# Predictions of a model fitted to DFT (not first-principles results)

crystal; space group; method; result
As₂SnSe₅(100) slab; Pbam, No. 55; ML-RPBE; RPBE ΔE_ads(*H) 0.6 eV
LiTi2(SbO4)3; R-3c; ML-r2SCAN; me* 1.8 m0